Estimated by a model fitted to DFT

## CaZrO3(010)/Cu2SnS3(010) junction
ML-estimated r²SCAN+rVV10 results
ideal work of separation: 1.07 J/m^2

## Pnma Pt3Ge2(101) on P-6m2 MoP(10-10)
ML-estimated r²SCAN+rVV10 results
ideal work of separation: 2.09 J/m^2

## P4mm BaTiO3(110) on P-3m1 BaMg2As2(0001)
ML-estimated r²SCAN+rVV10 results
ideal work of separation: 0.97 J/m^2

## Cu(110)/SiC(110) [F-43m] junction
ML-estimated r²SCAN+rVV10 results
remark: this method failed a lab check: work of separation
ideal work of separation: 2.87 J/m^2

## MoC(10-10)/TaC(100) junction
ML-estimated r²SCAN+rVV10 results
ideal work of separation: 2.89 J/m^2

## tetragonal MoO2(101)/LiO(11-20) junction
ML-estimated r²SCAN+rVV10 results
remark: this method failed a lab check: work of separation
ideal work of separation: 1.89 J/m^2

## F-43m InP(100) on Pa-3 FeS2(100)
ML-estimated r²SCAN+rVV10 results
ideal work of separation: 1.03 J/m^2

## P63/mmc Re(0001) on P213 CoSi(111)
ML-estimated r²SCAN+rVV10 results
ideal work of separation: 4.5 J/m^2

## Fm-3m DyH2(110) on Imm2 Cu2GeTe3(010)
ML-estimated r²SCAN+rVV10 results
ideal work of separation: 1.29 J/m^2

## Y(0001)/MgF2(101) (rutile type) interface
ML-estimated r²SCAN+rVV10 results
remark: this method failed a lab check: a work of adhesion's change between two substrates
ideal work of separation: 0.9 J/m^2

## Pca21 ZrO2(100) on P-421m AgYTe2(001)
ML-estimated r²SCAN+rVV10 results
ideal work of separation: 0.74 J/m^2

## TaS3(10-2)/MgSe2(100) junction
ML-estimated r²SCAN+rVV10 results
remark: this method failed a lab check: work of separation
ideal work of separation: 0.19 J/m^2

## Fm-3m Cu(100) on P3121 IrGe4(0001)
ML-estimated r²SCAN+rVV10 results
ideal work of separation: 2.59 J/m^2

## P6/mmm ThNi2(0001) on P-421c Pd4S(110)
ML-estimated r²SCAN+rVV10 results
ideal work of separation: 4.05 J/m^2

## Ba(110) on N-ended Ti3AlN(111) (antiperovskite structure)
ML-estimated r²SCAN+rVV10 results
remark: this method has passed no lab check, and failed one on pairs that react
ideal work of separation: 1.82 J/m^2

## LiCoO2(0001)/NaNO3(0001) junction
ML-estimated r²SCAN+rVV10 results
ideal work of separation: 0.53 J/m^2